Machine-learning estimates, not calculations

| compound | space group | case | functional | result |
|---|---|---|---|---|
| monoclinic hafnium oxide | - | Nb–F defect pair (Nb_Hf–F_i) | ML-estimated HSE06 hybrid DFT | pair binding energy (isolated defects minus complex) for Fermi level at the host's own trapped hole's level -0.43 eV |
| fluorite calcium fluoride | - | Ag–N defect pair (Ag_Ca–N_i) | ML-predicted HSE06 hybrid DFT | pair binding energy (isolated defects minus complex) for (Ag_Ca-N_i)[−2] from Ag_Ca[−1] + N_i[−1] -0.1 eV |
| α-alumina | - | P–vacancy defect pair (P_O–V_O) | surrogate HSE06 hybrid DFT | pair binding energy (isolated defects minus complex) for (P_O-V_O)[+2] from P_O[0] + V_O[+2] 1.32 eV |
| bixbyite indium oxide | Ia-3, no. 206 | Cd–Ga defect pair (Cd_In–Ga_In) | estimated HSE06 hybrid DFT | pair binding energy (isolated defects minus complex) for (Cd_In-Ga_In)[+1] from Cd_In[+1] + Ga_In[0] 0.23 eV |
| 2H-tungsten diselenide | - | La–vacancy defect pair (La_W–V_Se) | ML-predicted HSE06 hybrid DFT | pair binding energy (isolated defects minus complex) for (La_W-V_Se)[−2] from La_W[−2] + V_Se[0] 0.9 eV |
| wurtzite AlN | P63mc | Li on Al's site next to Na on Al's site | ML-HSE06 hybrid DFT | pair binding energy (isolated defects minus complex) for (Li_Al-Na_Al)[−1] from Li_Al[−1] + Na_Al[0] 0.98 eV |
| hexagonal lanthanum oxide | P-3m1, no. 164 | Ta–Na defect pair (Ta_La–Na_i) | estimated HSE06 hybrid DFT | pair binding energy (isolated defects minus complex) for (Ta_La-Na_i)[−1] from Ta_La[−2] + Na_i[+1] 0.72 eV |
| zirconium silicate | I41/amd, no. 141 | Sn–Zr defect pair (Sn_Si–Zr_Si) | surrogate HSE06 hybrid DFT | pair binding energy (isolated defects minus complex) for (Sn_Si-Zr_Si)[+1] from Sn_Si[0] + Zr_Si[+1] 0.09 eV |
| cubic Y2O3 | Ia-3 | Ga on Y's site next to Na on Y's site | ML-estimated HSE06 hybrid DFT | pair binding energy (isolated defects minus complex) for (Ga_Y-Na_Y)[−4] from Ga_Y[−2] + Na_Y[−2] -0.86 eV |
| silicon | - | P–Li defect pair (P_Si–Li_i) | ML-predicted HSE06 hybrid DFT | pair binding energy (isolated defects minus complex) for neutral defects -0.01 eV |
| gallium arsenide | - | F–O defect pair (F_As–O_As) | ML-HSE06 hybrid DFT | pair binding energy (isolated defects minus complex) for E_F = E_v + E_g/2 0.91 eV |
| cubic scandium oxide | - | H–N defect pair (H_i–N_i) | surrogate HSE06 hybrid DFT | pair binding energy (isolated defects minus complex) for (H_i-N_i)[−2] from H_i[−1] + N_i[−1] 0.81 eV |
| 4H-silicon carbide | P63mc, no. 186 | Sc–H defect pair (Sc_Si–H_i) | estimated HSE06 hybrid DFT | pair binding energy (isolated defects minus complex) for neutral defects 3.55 eV |
| indium phosphide | - | Be–Fe defect pair (Be_In–Fe_In) | ML-estimated HSE06 hybrid DFT | pair binding energy (isolated defects minus complex) for (Be_In-Fe_In)[−2] from Be_In[−1] + Fe_In[−1] -0.33 eV |
| wurtzite ZnO | P63mc | La on Zn's site next to La on Zn's site | ML-estimated HSE06 hybrid DFT | pair binding energy (isolated defects minus complex) for neutral defects -0.34 eV |
| tetragonal strontium titanate | - | B–Mg defect pair (B_Sr–Mg_Sr) | ML-HSE06 hybrid DFT | pair binding energy (isolated defects minus complex) for (B_Sr-Mg_Sr)[+1] from B_Sr[+1] + Mg_Sr[0] 0.12 eV |